Estimates, from a fitted model

For each compound: ML-estimated elastic stiffness c_11 [gigapascals]; ML-estimated room-temperature thermal conductivity [W/(m K)]; ML-estimated volume per atom [Å³ per atom]; ML-estimated Debye temperature θ_D [K]; ML-estimated formation enthalpy [eV per atom]
HfAl12, 140 35.7 17.3 421 -0.15
selenium monoxide, 25 3.74 18.8 189 -0.55
LaAlS3, 120 1.66 21 342 -1.94
AlF2, 66 4.70 13.5 365 -3.18
Ag2CuO2, 140 2.20 13.8 196 -0.41
Mn$_{2.08}$Cu$_{0.75}$O$_{4}$ (#227), 210 4.10 10.2 476 -1.75
PdCoTi, 250 16.8 13.8 339 -0.46
Zn$_{0.74}$Fe$_{0.18}$Mg$_{0.076}$Cd$_{0.004}$Al$_{1.99}$O$_{4}$, 290 7.6 9.6 746 -3.05
SiNbV, 340 20.8 14.7 518 -0.65
Sn$_{2}$Mg, 67 29.6 25 203 -0.14
Ag$_{0.99}$Cu$_{0.01}$, 130 427 17.0 225 0.01
TiB$_{12}$, 450 48.1 7.5 1082 -0.23
Fe$_{0.78}$Mn$_{0.22}$, 190 24.0 12.0 435 0.01
Mn2Fe, 190 13.6 12.1 443 -0.04
PtNi$_{2}$Nb, 320 43.3 13.3 347 -0.44
Ti$_{1.77}$Mn$_{1.23}$ (#194), 190 10.9 14.7 433 -0.20
NaBr0.97Cl0.03, 41 2.21 27 221 -1.88
P6/mmm Tb0.3Y0.7Ni4B, 250 25.2 12.5 436 -0.46
Ir$_{6}$LaSi$_{8}$Ti, 320 4.49 15.2 378 -0.80
Tl$_{2}$Se$_{3}$O$_{12}$, 73 2.36 14.6 234 -0.75
Zr$_{3}$N$_{2}$, 360 20.7 14.4 466 -1.63
Mn$_{2.43}$Fe$_{0.47}$Ca$_{0.12}$Sc$_{0.0198}$Al$_{1.9602}$Si$_{3}$O$_{12}$ (#230), 310 4.49 9.8 729 -2.93
PbMg$_{0.1}$Nb$_{0.9}$O$_{3}$, 160 1.29 13.8 317 -2.29
Cd2Sn, 67 37.8 26 176 -0.01